Output of a DFT surrogate

BeGa4S7 [C2] / ML-r²SCAN+rVV10 (remark: without LO-TO splitting) / highest Γ-point phonon frequency: 543 1/cm
P42/mnm CoGa3(001) on P-4m2 AlGaAs2(001) [zincblende (100)] / ML-r²SCAN+rVV10 with HSE06 band edges (remark: this method failed a lab check) / electron barrier height: 1.08 eV
Y5Rh2In4(100) slab [Pbam] / ML-RPBE / RPBE adsorption energy of H: -0.69 eV
F-43m BAs(111)A covered by P6/mmm YB2(10-10), fit 2 / ML-r²SCAN+rVV10 with HSE06 band edges (remark: this method failed a lab check) / electron barrier height: 1.24 eV
Pt15Sc16RuO56 [R-3m] / ML-DFT-HSE06 / predicted VBM–CBM gap: 2.29 eV
La6Bi3SbAs2 [C2/m] / ML-r²SCAN+rVV10 / plasma frequency: 1.05 eV
amorphous Ge30As6Se37Te27 / ML-r²SCAN+D3 (remark: a learned potential made the glass) / E_form: -0.05 eV per atom
Mn2PAs [Pmmn] / ML-DFT-r2SCAN / bulk modulus: 74 GPa
amorphous Sb29Si8Se63 / ML-DFT-HSE06 (remark: a learned potential made the glass) / predicted E_gap (excl. tail states): 2.07 eV
crystalline Pt3W on amorphous SiO2 / ML-DFT-r2SCAN (remark: a learned potential made the glass) / rigid work of separation: 0.91 J/m2
Hg0.125Zn0.875Te/In0.3125Ga0.6875As on GaAs(110) / ML-HSE06 with spin–orbit coupling (remark: this method failed a lab check) / VBM of Hg0.125Zn0.875Te relative to In0.3125Ga0.6875As: 0.36 eV
YPb [Pm-3m], Pb and Y on each other's sites, charge: 0 / ML-DFT-r2SCAN / total energy change on exchanging the positions of two nearby atoms: 2.41 eV
K2MoO2F4 [Cmc21] / ML-DFT-HSE06 / predicted VBM–CBM gap: 5.20 eV
AgBO2 [P2_1] / ML-DFT-r2SCAN (remark: without LO-TO splitting) / highest Γ-point phonon frequency: 1472 1/cm
Tl6AgSi2 [R-3m] / ML-DFT-r2SCAN / plasma frequency: 4.34 eV
Ca3InAs3(100) slab [Pnma] / ML-r²SCAN+rVV10 / E_vac − E_VBM: 3.47 eV
KScTi2O6 [R32] / ML-DFT-HSE06 / predicted VBM–CBM gap: 4.56 eV
Co2Ni3P3 [I-4m2] / ML-HSE06 with spin-orbit coupling / predicted VBM–CBM gap: 0.00 eV
amorphous N50Ge21H29 at 2.031 g/cm³ / ML-r²SCAN+rVV10 (remark: a learned potential made the glass) / elastic modulus: 84 GPa
amorphous 89HfO2-11SiO2 (mol%) / ML-r²SCAN+rVV10 (remark: a learned potential made the glass) / ρ: 8.73 g/cm3
amorphous Si21S46Ge33 / ML-r²SCAN+D3 (remark: a learned potential made the glass) / E_form: -0.29 eV per atom
HfGeS [P4/nmm], (201) surface / ML-r²SCAN+rVV10 / surface energy: 1.11 J/m2
Si(001) covered by V2Ga5, with Te segregation / ML-DFT-r2SCAN / interfacial energy per unit area (γ_int): 1.12 J/m2
LiRh2Ga2(100) slab [P4/mbm] / ML-DFT-r2SCAN / WF: 3.63 eV